To the reader: each result here is what a machine-learned model estimates the named functional would give, not a calculation or measurement. Some random noise has been added.

The surrogate HSE06 hybrid DFT functional places the neutral-interstitial binding energy for the Au_i defect trapped by a monovacancy with one N substituted in its first shell in diamond-cubic Ge (Fd-3m) at 4.2 eV.
For a substitutional Pd impurity paired with a substitutional vanadium impurity in diamond cubic Si, the surrogate HSE06 hybrid DFT binding energy of the complex (neutral defects, positive means attraction) is 2.3 eV.
Surrogate HSE06 hybrid DFT puts the binding energy of the complex (neutral defects, positive = bound) for an interstitial vanadium atom neighboring an interstitial Hf atom in Ge at 1.8 eV.
Our surrogate HSE06 hybrid DFT estimate of the association energy (neutral pair from neutral constituents, positive if bound) for a defect pair of substitutional tungsten and a nickel interstitial defect in diamond cubic elemental silicon is about 2.73 eV.
In this work, the trapping energy (energy released when the neutral cluster binds one more neutral interstitial) for the complex formed when interstitial N joins the vacancy-dopant cluster Te3V in elemental silicon (Si) at the surrogate HSE06 hybrid DFT level is 1.8 eV.
Within surrogate HSE06 hybrid DFT, the binding energy of the complex (isolated defects minus complex) for neutral pair from neutral constituents for Nb at an interstitial site next to substitutional Cu in Si (elemental silicon) comes to 2.06 eV.
Surrogate HSE06 hybrid DFT total binding energy (energy released on assembling the neutral cluster from isolated neutral defects) for the NP2V complex in α-Ge: 4.8 eV.
